Surrogate-model predictions

{"formula": "Pm-3m LaPd3 (110) on Pm-3n V3Si (110)", "xc": "ML-estimated r2SCAN+rVV10", "work of separation [J/m²]": 4.32}
{"formula": "Pm-3m YZn(110) on Fm-3m AcH2(111)", "xc": "ML-estimated r2SCAN+rVV10", "work of separation [J/m²]": 1.52}
{"formula": "Fm-3m LaMg3 (111) on Fm-3m HfB12 (111)", "xc": "ML-estimated r2SCAN+rVV10", "work of separation [J/m²]": 4.27}
{"formula": "Cmcm Hf3AlN (001) on Fm-3m Pt (100)", "xc": "ML-estimated r2SCAN+rVV10", "work of separation [J/m²]": 6.01}
{"formula": "Im-3m W (111) on Pm-3m SrTiO3 (110)", "xc": "ML-estimated r2SCAN+rVV10", "remark": "this method failed a lab check: work of separation", "work of separation [J/m²]": 2.08}
{"formula": "P4/mmm NbIr (100) on C2/c YNbO4 (010)", "xc": "ML-estimated r2SCAN+rVV10", "remark": "this method failed a lab check: work of separation", "work of separation [J/m²]": 1.66}
{"formula": "CuPd (110) bonded to NiGe (111)", "xc": "ML-estimated r2SCAN+rVV10", "remark": "this method has passed no lab check, and failed one on pairs that react", "work of separation [J/m²]": 3.33}
{"formula": "Fm-3m DyH2 (111) on P6_3/mmc Os (10-11)", "xc": "ML-estimated r2SCAN+rVV10", "work of separation [J/m²]": 3.46}
{"formula": "Pb (111) bonded to RuB2 (210)", "xc": "ML-estimated r2SCAN+rVV10", "remark": "this method has passed no lab check, and failed one on pairs that react", "work of separation [J/m²]": 1.59}
{"formula": "Pnma IrSi (101) on Fm-3m ZrN (100)", "xc": "ML-estimated r2SCAN+rVV10", "work of separation [J/m²]": 2.54}
{"formula": "P6_222 TaGe2 (10-11) on P-6m2 MoP (10-11)", "xc": "ML-estimated r2SCAN+rVV10", "work of separation [J/m²]": 2.96}
{"formula": "I-42d ZnGeP2 (101) on R-3m CsICl2 (01-12)", "xc": "ML-estimated r2SCAN+rVV10", "work of separation [J/m²]": 0.39}
{"formula": "I4/mmm Tb2O2Te (103) on R-3m RbLaSe2 (0001)", "xc": "ML-estimated r2SCAN+rVV10", "work of separation [J/m²]": 0.23}
{"formula": "I4/mmm TiAl3 (001) on Pm-3m NdCd (100)", "xc": "ML-estimated r2SCAN+rVV10", "work of separation [J/m²]": 3.11}
{"formula": "I4/mmm Gd2BiO2 (001) on I4/mcm Cr5B3 (001)", "xc": "ML-estimated r2SCAN+rVV10", "work of separation [J/m²]": 3.75}
{"formula": "P4/mbm Nb3Si2 (110) on Cmcm ZrGe2 (021)", "xc": "ML-estimated r2SCAN+rVV10", "work of separation [J/m²]": 3.39}